Estimated by a model fitted to DFT

* film of Pd16S7(110) on Mo2N(101): ML-estimated r2SCAN+rVV10 separation work 4.5 J m-2
* film of NbRu(101) on CaSO4(100): ML-estimated r2SCAN+rVV10 (remark: this method failed a lab check: work of separation) separation work 0.9 J m-2